These calculated values have been blurred a little, so none is exact

rutile GeO2, nearest-neighbor pair of a V_Ge vacancy and F substituting for O by approximate HSE06 (remark: F_O–v_Ge(+1) can rearrange into a lower defect; the host may rearrange around F_O–v_Ge(+1); the host may rearrange around F_O–v_Ge(0); F_O–v_Ge can rearrange into a lower defect) => transition level above valence band (+1/0) 1.03 eV
WS2, Zn_int with charge 0, bulk 2H by approximate HSE06 => hopping barrier for long-range diffusion (within the (0 0 1) plane) 0.94 eV
TiC [Fm-3m], W(Ti) diffusing via V(Ti), rock-salt by approximate r2SCAN (remark: The C atoms round a vacancy of Ti can bond to each other in many ways, of which a search meets only some) => kinetic barrier to long-range diffusion (in all three dimensions) 6.17 eV
hafnon (HfSiO4), complex of a La_Hf substitution and a H interstitial by approximate HSE06 => location of ε(+1/0) above the valence band edge 0.23 eV
alpha-GaN, 1NN complex of Mn substituting for Ga with one Ca atom in place of a host Ga atom by approximate HSE06 => transition level above valence band (0/-1) 1.35 eV
HfO2 [Pca21], carbon atom occupying an oxygen site paired with nitrogen in place of one oxygen atom by approximate HSE06 => transition level below conduction band (-1/-3) 2 eV
monoclinic Ga2O3, Be substituting for Ga next to a Ga vacancy by approximate HSE06 (remark: Be_Ga–v_Ga(+1) can rearrange into a lower defect; a lower state of Be_Ga–v_Ga(+1) may be missing; Be_Ga–v_Ga(0) can rearrange into a lower defect; Be_Ga–v_Ga can rearrange into a lower defect) => charge transition level (+1/0) below the conduction band minimum 2.34 eV
silicon, complex of substitutional Sb on the Si site and interstitial Si at nearest-neighbour separation by approximate HSE06 (remark: Sb_Si–Si_i(+1) is lower with its parts further apart) => transition level below conduction band (+2/+1) 0.82 eV
Sc2O3 [Ia-3], Fe substituting Sc and migrating via a Sc vacancy in charge state -3, bixbyite, unpaired electrons: 5 by approximate HSE06 => long-range migration barrier (in all three dimensions) 2.94 eV
3C-SiC, B at a site normally held by C paired with B substituting for C at nearest-neighbour distance by approximate HSE06 => ε(+1/0) − E_V 0.01 eV
zircon, ZrSiO4, interstitial Au atoms with charge +1 by approximate HSE06 => energy barrier for diffusion (excluding formation) (along [0 0 1]) 0.41 eV
C [Fd-3m], P occupying one C site paired with the S_C substitutional defect at nearest-neighbour distance by approximate HSE06 => E_C − ε(+2/+1) 2.77 eV